{"compound": "ordered Hg0.5Mg0.5Se", "space_group": "Pna2_1", "system": "vacancy on the mercury sublattice (VHg), in the growth that favours it most", "method": "ML-r2SCAN+rVV10 with HSE06 band edges", "remark": "further charges may be stable", "formation energy with Fermi level in mid gap [eV]": 1.78}
{"compound": "AgBi2Se3Cl", "space_group": "P2_1/m", "system": "lithium interstitial (Li_i), in the growth that favours it most", "method": "ML-r2SCAN+rVV10 with HSE06 band edges", "remark": "further charges may be stable", "formation energy with Fermi level in mid gap [eV]": 0.52}
{"compound": "LiBeP", "space_group": "P63mc", "system": "Li on Be's site, in the growth that favours it most", "method": "ML-r2SCAN with HSE06 band edges", "remark": "further charges may be stable", "formation energy with Fermi level in mid gap [eV]": -0.10}
{"compound": "CaHf(PO4)2", "space_group": "C2/m", "system": "iron-on-calcium substitution (FeCa), in the growth that favours it most", "method": "ML-r2SCAN with HSE06 band edges", "remark": "further charges may be stable", "formation energy with Fermi level in mid gap [eV]": 0.87}
{"compound": "silver bismuth sulfide (AgBiS2)", "space_group": "R-3m", "system": "vacancy on the bismuth sublattice (VBi), in the growth that favours it most", "method": "ML-r2SCAN with HSE06 band edges", "remark": "further charges may be stable", "formation energy with Fermi level in mid gap [eV]": 0.40}
{"compound": "ScBS3", "space_group": "Cmc2_1", "system": "fluorine-on-sulfur substitution (FS), in the growth that favours it most", "method": "ML-r2SCAN+rVV10 with HSE06 band edges", "remark": "further charges may be stable", "formation energy with Fermi level in mid gap [eV]": 1.04}
{"compound": "Cu2MgSiTe2Se2", "space_group": "C2", "system": "bromine-on-selenium substitution (BrSe), in the growth that favours it most", "method": "ML-r2SCAN+rVV10 with HSE06 band edges", "remark": "further charges may be stable", "formation energy with Fermi level in mid gap [eV]": 1.45}
{"compound": "In2TeSe4", "space_group": "C2", "system": "magnesium-on-selenium substitution (MgSe), in the growth that favours it most", "method": "ML-r2SCAN with HSE06 band edges", "remark": "further charges may be stable", "formation energy with Fermi level in mid gap [eV]": 2.31}
{"compound": "ordered Mg0.6Zn0.4O", "space_group": "I4/mmm", "system": "copper interstitial (Cu_i)", "method": "an ML model of the study of a defect (r2SCAN, against HSE06's band edges)", "remark": "further charges may be stable", "defect's formation energy in mid-gap, under the growth that favours it [eV]": 4.51}
{"compound": "LaZnAsO", "space_group": "P4/nmm", "system": "hydrogen interstitial (H_i)", "method": "an ML model of the study of a defect (r2SCAN, against HSE06's band edges)", "remark": "further charges may be stable", "defect's formation energy in mid-gap, under the growth that favours it [eV]": 1.67}
{"compound": "Mg3ScN3", "space_group": "P3_1", "system": "selenium-on-nitrogen substitution (SeN), in the growth that favours it most", "method": "ML-r2SCAN with HSE06 band edges", "remark": "further charges may be stable", "formation energy with Fermi level in mid gap [eV]": 1.23}
{"compound": "Cu2CdGeSeS3", "space_group": "Cm", "system": "aluminum-on-germanium substitution (AlGe), in the growth that favours it most", "method": "ML-r2SCAN with HSE06 band edges", "remark": "further charges may be stable", "formation energy with Fermi level in mid gap [eV]": 0.49}
{"compound": "beryllium telluride (BeTe)", "space_group": "P3m1", "system": "beryllium on the tellurium site (BeTe), in the growth that favours it most", "method": "ML-r2SCAN with HSE06 band edges", "remark": "further charges may be stable", "formation energy with Fermi level in mid gap [eV]": 3.96}
{"compound": "Mg6Pd5ZrBr36", "space_group": "P321", "system": "aluminum-on-magnesium substitution (AlMg)", "method": "an ML model of the study of a defect (r2SCAN+rVV10, against HSE06's band edges, with one trapped carrier's self-interaction removed)", "remark": "further charges may be stable", "defect's formation energy in mid-gap, under the growth that favours it [eV]": 0.35}
{"compound": "CaBi6V4O20", "space_group": "P-1", "system": "lead-on-bismuth substitution (Pb_Bi), in the growth that favours it most", "method": "ML-r2SCAN with HSE06 band edges", "remark": "further charges may be stable", "formation energy with Fermi level in mid gap [eV]": 0.23}
{"compound": "bismuth telluride (Bi2Te3)", "space_group": "R-3m", "system": "zirconium-on-bismuth substitution (ZrBi), in the growth that favours it most", "method": "ML-r2SCAN+rVV10 with HSE06 band edges", "remark": "further charges may be stable", "formation energy with Fermi level in mid gap [eV]": 0.13}
{"compound": "Lu2GeSe", "space_group": "I-42d", "system": "vacancy on the germanium sublattice (VGe), in the growth that favours it most", "method": "ML-r2SCAN+rVV10 with HSE06 band edges", "remark": "further charges may be stable", "formation energy with Fermi level in mid gap [eV]": 1.31}
{"compound": "AlSb", "space_group": "F-43m", "system": "Si on Al's site, in the growth that favours it most", "method": "ML-r2SCAN+rVV10 with HSE06 band edges", "remark": "further charges may be stable", "formation energy with Fermi level in mid gap [eV]": 0.87}
{"compound": "orthorhombic bismuth tantalate", "system": "tungsten-on-tantalum substitution (WTa)", "method": "an ML model of the study of a defect (r2SCAN, against HSE06's band edges)", "remark": "further charges may be stable", "defect's formation energy in mid-gap, under the growth that favours it [eV]": -0.38}
{"compound": "CaMg2S3", "space_group": "P-3m1", "system": "hydrogen interstitial (H_i), in the growth that favours it most", "method": "ML-r2SCAN with HSE06 band edges", "remark": "further charges may be stable", "formation energy with Fermi level in mid gap [eV]": 2.04}
{"compound": "Ag2Cd7S8", "space_group": "P-4m2", "system": "phosphorus-on-sulfur substitution (PS), in the growth that favours it most", "method": "ML-r2SCAN with HSE06 band edges", "remark": "further charges may be stable", "formation energy with Fermi level in mid gap [eV]": 1.63}
{"compound": "SrYMgTaO6", "space_group": "P21", "system": "Pr on Ta's site, in the growth that favours it most", "method": "ML-r2SCAN with HSE06 band edges", "remark": "further charges may be stable", "formation energy with Fermi level in mid gap [eV]": 1.37}
{"compound": "scandium(III) selenide (Sc2Se3)", "space_group": "Fddd", "system": "strontium-on-scandium substitution (SrSc)", "method": "an ML model of the study of a defect (r2SCAN, against HSE06's band edges, with one trapped carrier's self-interaction removed)", "remark": "further charges may be stable", "defect's formation energy in mid-gap, under the growth that favours it [eV]": 0.99}
{"compound": "dicalcium silicate (Ca2SiO4)", "space_group": "Fd-3m", "system": "oxygen self-interstitial (O_i), in the growth that favours it most", "method": "ML-r2SCAN with HSE06 band edges", "remark": "further charges may be stable", "formation energy with Fermi level in mid gap [eV]": 2.21}
{"compound": "SrCuSbOSe2", "space_group": "P2_1/m", "system": "hydrogen interstitial (H_i), in the growth that favours it most", "method": "ML-r2SCAN with HSE06 band edges", "remark": "further charges may be stable", "formation energy with Fermi level in mid gap [eV]": 1.42}
{"compound": "Ag2MgSnSe4", "space_group": "Pc", "system": "magnesium on the tin site (MgSn), in the growth that favours it most", "method": "ML-r2SCAN+rVV10 with HSE06 band edges", "remark": "further charges may be stable", "formation energy with Fermi level in mid gap [eV]": 1.57}
{"compound": "kesterite Ag2ZnSiSe4", "system": "hydrogen interstitial (H_i)", "method": "an ML model of the study of a defect (r2SCAN, against HSE06's band edges)", "remark": "further charges may be stable", "defect's formation energy in mid-gap, under the growth that favours it [eV]": 1.61}
{"compound": "ordered Ga0.2Al0.8Sb", "space_group": "Imm2", "system": "magnesium-on-gallium substitution (MgGa)", "method": "an ML model of the study of a defect (r2SCAN, against HSE06's band edges)", "remark": "further charges may be stable", "defect's formation energy in mid-gap, under the growth that favours it [eV]": 0.13}
{"compound": "Cd7ZnTe8", "space_group": "F-43m", "system": "F on Te's site", "method": "an ML model of the study of a defect (r2SCAN+rVV10, against HSE06's band edges, with one trapped carrier's self-interaction removed)", "remark": "further charges may be stable", "defect's formation energy in mid-gap, under the growth that favours it [eV]": 1.40}
{"compound": "ordered Cd0.5Zn0.5Te", "space_group": "P-4m2", "system": "vacancy on the tellurium sublattice (VTe), in the growth that favours it most", "method": "ML-r2SCAN+rVV10 with HSE06 band edges", "remark": "further charges may be stable", "formation energy with Fermi level in mid gap [eV]": 1.74}
{"compound": "Sb4SeS4O", "space_group": "R-3m", "system": "antimony self-interstitial (Sb_i), in the growth that favours it most", "method": "ML-r2SCAN+rVV10 with HSE06 band edges", "remark": "further charges may be stable", "formation energy with Fermi level in mid gap [eV]": 0.81}
{"compound": "Ca3P4", "space_group": "Fdd2", "system": "vacancy on the phosphorus sublattice (VP), in the growth that favours it most", "method": "ML-r2SCAN+rVV10 with HSE06 band edges", "remark": "further charges may be stable", "formation energy with Fermi level in mid gap [eV]": 1.01}